Rough figures, taken from calculations and perturbed at random.

Density functional theory with approximate r2SCAN (Ansatz, unrelaxed) puts the change in n-type Schottky barrier height for substitutional B on Si site 1 of plane 3, with 4 Si nearest neighbors, in sample 22 of an amorphous Ti0.50Si0.50 contact to Si at about 0.7 eV.
The change in n-type Schottky barrier height that approximate r2SCAN (VASP, relaxed) assigns to C for Ge in plane 1 (site 4, with 2 Ti, 2 Ge and 1 Si as neighbours) at a contact of amorphous Ti0.33(Si,Ge)0.67 on Si0.5Ge0.5, sample 2 is -0.1 eV.
Using approximate r2SCAN (VASP, relaxed), we find that the change in n-type Schottky barrier height for the P_Si defect coordinated to 2 Ge and 2 Si at site 1 in plane 3 of Si0.5Ge0.5/a-Ti0.50(Si,Ge)0.50 junction sample 9 is -0.52 eV.
For the change in n-type Schottky barrier height of As for Si in plane 3 (site 2, with 2 Ge and 2 Si as neighbours) at a contact of amorphous Ti0.50(Si,Ge)0.50 on Si0.5Ge0.5, wide sample 10, approximate r2SCAN (Ansatz, on VASP's structure) yields about -0.22 eV.
The approximate r2SCAN (VASP, relaxed) result for the change in n-type Schottky barrier height of Al for Ge in the film (site 4, with 2 Ti, 3 Ge and 1 Si as neighbours) at a contact of amorphous Ti0.33(Si,Ge)0.67 on Si0.5Ge0.5, sample 4 is 0.1 eV.
Approximate r2SCAN (VASP, unrelaxed) puts the change in n-type Schottky barrier height for B for Si in plane 2 (site 5, with 4 Si as neighbours) at a contact of amorphous Ti0.50Si0.50 on Si, wide sample 6 at about -0.04 eV.
With exchange and correlation described by approximate r2SCAN (VASP, relaxed, k points: 4, spin orbit: False), the change in n-type Schottky barrier height for substitutional As on Si site 1 of plane 4, with 4 Si nearest neighbors, in sample 3 of an amorphous Pt0.50Si0.50 contact to Si is about -1.1 eV.
Note on substitutional As on Si site 1 (1 Ge and 3 Si neighbours) in plane 5 of the a-Ti0.50(Si,Ge)0.50/Si0.5Ge0.5 contact (wide sample 2): change in n-type Schottky barrier height with approximate HSE06+SOC is about -0.7 eV.
If approximate r2SCAN (VASP, relaxed) is used for In for Si in plane 2 (site 1, with 4 Si as neighbours) at a contact of amorphous Ti0.50Si0.50 on Si, sample 10, the resulting change in n-type Schottky barrier height is 0.1 eV.
According to approximate r2SCAN (VASP, unrelaxed, k points: 8), the change in n-type Schottky barrier height for substitutional As on Si site 1 of plane 5, with 4 Si nearest neighbors, in sample 11 of an amorphous Ti0.50Si0.50 contact to Si equals about -0.6 eV.
